Machine-learning estimates, not calculations

[ML-predicted HSE06] wurtzite GaN, B_Ga-Hf_Ga pair: equilibrium binding energy at the valence band's top = 0.11 eV
[surrogate HSE06] diamond cubic Si [Fd-3m], Li at an interstitial site adjacent to an interstitial Cl atom: binding energy with the Fermi level at mid-gap = -0.04 eV